{"compound": "orthorhombic TiCuSn", "space_group": "Pnma", "method": "ML-r²SCAN", "isochoric specific heat at 298 K [J/(g K)]": 0.308}
{"compound": "MnP2S6", "space_group": "C2/c", "method": "ML-r²SCAN", "isochoric specific heat at 298 K [J/(g K)]": 0.622}
{"compound": "Ca3Ir4Al4", "space_group": "I-43m", "method": "ML-r²SCAN", "isochoric specific heat at 298 K [J/(g K)]": 0.253}
{"compound": "MnNb2Se6", "space_group": "C2/m", "method": "ML-r²SCAN+rVV10", "isochoric specific heat at 298 K [J/(g K)]": 0.295}
{"compound": "cubic Sr2MnSnO6", "space_group": "Fm-3m", "method": "ML-r²SCAN+U", "isochoric specific heat at 298 K [J/(g K)]": 0.450}
{"compound": "orthorhombic CsGdCdSe3", "space_group": "Cmcm", "method": "ML-r²SCAN+rVV10", "isochoric specific heat at 298 K [J/(g K)]": 0.228}
{"compound": "triclinic BeGa2SeS3", "space_group": "P1", "method": "ML-r²SCAN", "isochoric specific heat at 298 K [J/(g K)]": 0.461}
{"compound": "Mn5Si3-type Y5Si3", "method": "ML-r²SCAN", "isochoric specific heat at 298 K [J/(g K)]": 0.357}
{"compound": "orthorhombic Ag2MgSnTe2Se2", "space_group": "Fmm2", "method": "ML-r²SCAN+rVV10", "isochoric specific heat at 298 K [J/(g K)]": 0.248}
{"compound": "tetragonal Ba5Se4", "space_group": "I4/m", "method": "ML-r²SCAN", "isochoric specific heat at 298 K [J/(g K)]": 0.221}
{"compound": "trigonal tin(IV) selenite", "space_group": "P3", "method": "ML-r²SCAN", "isochoric specific heat at 298 K [J/(g K)]": 0.449}
{"compound": "orthorhombic Co2SiSe4", "space_group": "Pnma", "method": "ML-r²SCAN", "isochoric specific heat at 298 K [J/(g K)]": 0.348}
{"compound": "monoclinic Tl4SnS4", "space_group": "Cc", "method": "ML-r²SCAN+rVV10", "isochoric specific heat at 298 K [J/(g K)]": 0.201}
{"compound": "tetragonal Ca3ZnO4", "space_group": "I-4", "method": "ML-r²SCAN", "isochoric specific heat at 298 K [J/(g K)]": 0.670}
{"compound": "tetragonal BaSrOTe", "space_group": "P4/nmm", "method": "ML-r²SCAN", "isochoric specific heat at 298 K [J/(g K)]": 0.257}
{"compound": "monoclinic La3Bi3SO8", "space_group": "C2/m", "method": "ML-r²SCAN", "isochoric specific heat at 298 K [J/(g K)]": 0.268}
{"compound": "Ru2ON2", "space_group": "Imm2", "method": "ML-r²SCAN", "isochoric specific heat at 298 K [J/(g K)]": 0.360}
{"compound": "Al2Se2Te", "space_group": "Imm2", "method": "ML-r²SCAN+rVV10", "isochoric specific heat at 298 K [J/(g K)]": 0.333}
{"compound": "trigonal LaAu2Ge2", "space_group": "P312", "method": "ML-r²SCAN", "isochoric specific heat at 298 K [J/(g K)]": 0.177}
{"compound": "monoclinic Sn2OS3", "space_group": "Pm", "method": "ML-r²SCAN+rVV10", "isochoric specific heat at 298 K [J/(g K)]": 0.372}
{"compound": "trigonal Mg4In2S6O25", "space_group": "P-3", "method": "ML-r²SCAN", "isochoric specific heat at 298 K [J/(g K)]": 0.642}
{"compound": "Ba2InAlO5", "space_group": "P63/mmc", "method": "ML-r²SCAN", "isochoric specific heat at 298 K [J/(g K)]": 0.365}
{"compound": "cubic Y2Pu2O7", "space_group": "Fd-3m", "method": "ML-r²SCAN+U", "isochoric specific heat at 298 K [J/(g K)]": 0.300}
{"compound": "monoclinic MnGeO4", "space_group": "P2/m", "method": "ML-r²SCAN+rVV10", "isochoric specific heat at 298 K [J/(g K)]": 0.530}
{"compound": "Li2MgCl4", "space_group": "Pnma", "method": "ML-r²SCAN", "isochoric specific heat at 298 K [J/(g K)]": 0.893}
{"compound": "RbPrNb2O7", "space_group": "Imma", "method": "ML-r²SCAN", "isochoric specific heat at 298 K [J/(g K)]": 0.417}
{"compound": "orthorhombic potassium hexachloroplumbate", "space_group": "Imm2", "method": "ML-r²SCAN+rVV10", "isochoric specific heat at 298 K [J/(g K)]": 0.433}
{"compound": "trigonal lithium hexafluoroniobate", "space_group": "P-31c", "method": "ML-r²SCAN", "isochoric specific heat at 298 K [J/(g K)]": 0.777}
{"compound": "trigonal CaZrSO6", "space_group": "P-31c", "method": "ML-r²SCAN", "isochoric specific heat at 298 K [J/(g K)]": 0.593}
{"compound": "SrCaAg2As2", "space_group": "P-3m1", "method": "ML-r²SCAN", "isochoric specific heat at 298 K [J/(g K)]": 0.293}
{"compound": "hexagonal La3TiVS7", "space_group": "P63", "method": "ML-r²SCAN", "isochoric specific heat at 298 K [J/(g K)]": 0.372}
{"compound": "Zr3Ir", "space_group": "Pm-3n", "method": "ML-r²SCAN", "isochoric specific heat at 298 K [J/(g K)]": 0.208}